Y4CuTe3 (space group Cmmm) by ML-r2SCAN meta-GGA -> shear modulus G 30.1 GPa
PbSnP4N8 (space group Pc) by ML-r²SCAN+rVV10 -> shear modulus G 72 GPa
Ca4Mg8Al3Zn9 (space group P1) by ML-r2SCAN meta-GGA -> shear modulus G 27.1 GPa
Ba1 Ca1 O1 S1 (space group C2/m, monoclinic) by ML-r²SCAN+rVV10 -> shear modulus G 24.8 GPa
Cs2NiO4 (space group Pnma) by ML-r²SCAN+U -> shear modulus G 10.8 GPa
Bi2 Lu1 Nd1 O6 (space group Ibca, orthorhombic) by ML-r2SCAN meta-GGA -> shear modulus G 40.1 GPa
Nb1 Pt2 Sc1 Sn2 (space group Pmn2_1, orthorhombic) by ML-r2SCAN meta-GGA -> shear modulus G 65 GPa
Au1 Ru1 Ti2 (space group P2/m, monoclinic) by ML-r2SCAN meta-GGA -> shear modulus G 62 GPa
Al1 Ga2 La1 Mg1 (space group I-4m2, tetragonal) by ML-DFT (PBEsol) -> shear modulus G 43.4 GPa
Ca5 Sb3 Zn1 (space group P6_3/mcm, hexagonal) by ML-r²SCAN+rVV10 -> shear modulus G 27.8 GPa
Mn1 O5 Pb1 Sn1 (space group Pbam, orthorhombic) by ML-r²SCAN+U -> shear modulus G 61 GPa
Ba6Co3RhO12 (space group R-3) by ML-r²SCAN+U -> shear modulus G 42.3 GPa
Be2 Cd1 Te3 (space group Cmc2_1, orthorhombic) by ML-r²SCAN+rVV10 -> shear modulus G 29.0 GPa
C12H16Br6N2O4Fe2 (space group P-1, triclinic) by ML-r²SCAN+rVV10 -> shear modulus G 6.8 GPa
Na3 O4 Ta1 (space group I-43m, cubic) by ML-r2SCAN meta-GGA -> shear modulus G 53 GPa
ordered Hf0.2Zr0.8C (space group I4/mmm, tetragonal) by ML-r2SCAN meta-GGA -> shear modulus G 179 GPa
Al6 Au6 Hf1 Ir1 Ni6 (space group P-42m, tetragonal) by ML-r2SCAN meta-GGA -> shear modulus G 46.4 GPa
Al2 Ge2 Pt1 (space group P2_1/c, monoclinic) by ML-r2SCAN meta-GGA -> shear modulus G 45.2 GPa
Ag4 Ba1 Sb4 Sn4 Zr16 (space group R-3m, rhombohedral) by ML-DFT (PBEsol) -> shear modulus G 44.2 GPa
Ba9Hf8Sc4Pb3O36 (space group P-3m1) by ML-DFT (PBEsol) -> shear modulus G 91 GPa
C6 Mo5 Sc1 (space group C2/m, monoclinic) by ML-r2SCAN meta-GGA -> shear modulus G 200 GPa
GaSeF (space group P3m1) by ML-r²SCAN+rVV10 -> shear modulus G 20.0 GPa
Cl24 Hg10 Mg2 O1 Tl2 (space group P-3m1, trigonal) by ML-r²SCAN+rVV10 -> shear modulus G 8.5 GPa
AgYMgWN4 (space group Pc) by ML-DFT (PBEsol) -> shear modulus G 33.9 GPa